Surrogate-model predictions

estimated HSE06 predicts that a Sb atom occupying a Si site next to a H interstitial in α-quartz SiO2 has an equilibrium binding energy at the conduction band's bottom of -0.19 eV.
ML-predicted HSE06 gives Se on O's site next to interstitial K in o-HfO2 in Pca21 (remark: shallow levels aren't counted) a E_C − ε(-2/-3) of 0.18 eV.
ML-predicted HSE06 predicts that the Be interstitial and the V_N defect side by side in hexagonal GaN has a binding energy (positive if they attract) (Fermi level at the valence band's top) of -1.34 eV.
ML-HSE06 gives the 1NN complex of Hf occupying one Al site with Ca occupying one Al site in alpha-Al2O3 in R-3c (remark: shallow levels aren't counted) a +1/0 thermodynamic level (from VBM) of 0.67 eV.
estimated HSE06 predicts that substitutional F on the O site directly beside the Cr_i defect in A-La2O3 has a defect-pair binding energy for F_O(+1) + Cr_i(+3) → F_O–Cr_i(+4) of -0.36 eV.
ML-r2SCAN predicts that N(F) diffusing via V(F) in charge state -1 in orthorhombic YF3 has a kinetic barrier to long-range diffusion of 0.91 eV.
estimated HSE06 predicts that migration of interstitial C in ZnTe in F-43m (zinc-blende, charge -2) has a long-range migration barrier of 0.95 eV.
ML-estimated HSE06 gives the N_As-C_i complex in zinc-blende GaAs in F-43m (remark: shallow levels aren't counted) a transition level below conduction band (+1/0) of 1.09 eV.
estimated r2SCAN predicts that the +1 state of Ni_i in AlN (wurtzite) has an activation energy for migration of 1.04 eV.
surrogate HSE06 predicts that substitutional Ag on the Zr site directly beside the La_Zr substitutional defect in ZrSiO4 in I41/amd has a binding energy (attraction positive) for Ag_Zr(-2) + La_Zr(-1) → Ag_Zr–La_Zr(-3) of -0.3 eV.
estimated HSE06 gives the Si-on-C substitution and Zn on the C sublattice side by side in 4H-SiC in P63mc an energy released by the reaction Si_C(+1) + Zn_C(+1) → Si_C–Zn_C(+2) of 1.22 eV.
ML-HSE06 gives N on O's site next to Ta on Cu's site in cuprite Cu2O an energy gain upon N_O(-1) + Ta_Cu(+2) → N_O–Ta_Cu(+1) of 1.66 eV.